ML-DFT (r2SCAN) predicts that Sc2Pt6Al15 in Cmcm has a plasma frequency of 3.2 eV.
ML-DFT (r2SCAN) predicts that Mn3Pd in Pmmn has a plasma frequency of 3.2 eV.
ML-DFT (r2SCAN) gives TmZn₄BW in No. 63 a plasma frequency of 3.3 eV.
ML-DFT (r2SCAN) gives Rh₃PbGe₂ (rhodium lead germanide) in No. 191 a plasma frequency of 5.5 eV.
ML-DFT (r2SCAN) predicts that LaSi₆Ga₆ in No. 71 has a plasma frequency of 4.4 eV.
ML-DFT (r2SCAN) gives Y₅Mg₄Au intermetallic in No. 123 a plasma frequency of 3.1 eV.
ML-DFT (r2SCAN) predicts that LaPdAs (lanthanum palladium arsenide) in No. 10 has a plasma frequency of 1.2 eV.
ML-DFT (r2SCAN) gives Ti₆CoSe₂ (titanium cobalt selenide) in No. 189 a plasma frequency of 2.9 eV.
ML-DFT (r2SCAN) gives Ba₂Mg₆B₆IrOs₃C in No. 59 a plasma frequency of 2.7 eV.
ML-DFT (r2SCAN) predicts that Ni6ZnAl3 in P21/m has a plasma frequency of 4.1 eV.
ML-DFT (r2SCAN) gives ZrNb₂P (zirconium niobium phosphide) in No. 63 a plasma frequency of 3.6 eV.
ML-DFT (r2SCAN) gives Ta₁₆Ti₄Nb₅Ga₁₅ intermetallic in No. 2 a plasma frequency of 2.1 eV.
ML-DFT (r2SCAN) predicts that CaSe2Sn2 in P4/nmm has a plasma frequency of 4.1 eV.
ML-DFT (r2SCAN) predicts that Zn₃CoIr₂RhAu₅ in No. 51 has a plasma frequency of 3.9 eV.
ML-DFT (r2SCAN) predicts that ZrRhAl2 in Cmcm has a plasma frequency of 4.1 eV.
ML-DFT (r2SCAN) predicts that HfInNi12As4 in Pmmn has a plasma frequency of 2.5 eV.
ML-DFT (r2SCAN) gives Ba₃Pt₃Al₈ intermetallic in No. 71 a plasma frequency of 3.0 eV.
ML-DFT (r2SCAN) predicts that LaYMn2Ru2C in Cm has a plasma frequency of 2.0 eV.
ML-DFT (r2SCAN) predicts that BaMg₂Al₂ intermetallic in No. 12 has a plasma frequency of 3.6 eV.
ML-DFT (r2SCAN) gives TiV2AlC2 in P63/mmc a plasma frequency of 3.3 eV.
ML-r2SCAN+rVV10, from the Fermi surface predicts that Sc₄PBr₆ in No. 55 has a mean plasma frequency of 1.8 eV.
ML-DFT (r2SCAN) gives CuAu₃Al intermetallic in No. 42 a plasma frequency of 7.0 eV.
ML-r2SCAN+rVV10 gives CsTa8Si2Te8 in P4/m a plasma frequency of 1.7 eV.
ML-DFT (r2SCAN) gives Ca₂CoAuMg intermetallic in No. 123 a plasma frequency of 3.0 eV.